Machine-learning estimates, not calculations

estimated HSE06 gives one C atom in an interstitial position adjacent to an extra O atom between lattice sites in beta-Ga2O3 (space group C2/m) a binding energy (positive if they attract) (C_i(+2) + O_i(0) → C_i–O_i(+2)) of 0.84 eV.
estimated HSE06 gives a complex of a Ge atom occupying an In site and a Mn atom at an interstitial site in bixbyite In2O3 (remark: shallow levels aren't counted) a ε(+3/+2) referenced to the valence band edge of 1.62 eV.
ML-estimated HSE06 predicts that a single Ag atom replacing Hf with the Mn interstitial as its nearest neighbour in monoclinic HfO2 (space group P21/c) (remark: shallow levels aren't counted) has a -3/-4 thermodynamic level below the CBM of 0.43 eV.
ML-estimated HSE06 gives a complex of Ti occupying one Zr site and Ta substituting for Zr at nearest-neighbour separation in Hf0.5Zr0.5O2 in hafnia's polar orthorhombic form, with Hf and Zr in alternate (001) planes a binding energy (positive if they attract) (Ta_Zr(0) + Ti_Zr(-1) → Ta_Zr–Ti_Zr(-1)) of 0.13 eV.
ML-estimated r2SCAN gives Be interstitial carrying total charge +2 in ZrO2 (tetragonal) a migration barrier of 1.17 eV.
ML-estimated HSE06 predicts that a nearest-neighbor pair of Li on the Al site and substitutional C on the Al sublattice in wurtzite AlN has a binding energy for E_F pinned at mid-gap of 1.67 eV.
ML-predicted HSE06 predicts that a nearest-neighbor pair of a F_i interstitial and S at a N site in c-BN (remark: shallow levels aren't counted) has a +2/+1 level relative to the VBM of 0.42 eV.
ML-estimated HSE06 predicts that a complex of N substituting for S and substitutional Ni on the W sublattice in bulk 2H-WS2 (remark: shallow levels aren't counted) has an energy of the -1/-2 transition below the conduction band bottom of 0.42 eV.
ML-predicted HSE06 predicts that the first-neighbour pair formed by one F atom in place of a host O atom and a single As atom replacing O in orthorhombic Si2N2O (remark: shallow levels aren't counted) has a transition level below conduction band (+1/0) of 4.58 eV.
ML-estimated HSE06 predicts that the Si_Al-Cu_i complex in sapphire (Al2O3) has an energy gain upon Si_Al(+1) + Cu_i(+2) → Si_Al–Cu_i(+3) of -0.68 eV.
estimated HSE06 gives P on Si's site next to interstitial Si in diamond cubic Si (space group Fd-3m) an association energy for P_Si(+1) + Si_i(0) → P_Si–Si_i(+1) of 0.54 eV.
estimated HSE06 predicts that the Al_Ga-Nb_Ga pair in zinc-blende GaSb (space group F-43m) has a fixed-charge binding energy for Al_Ga(0) + Nb_Ga(0) → Al_Ga–Nb_Ga(0) of 0.01 eV.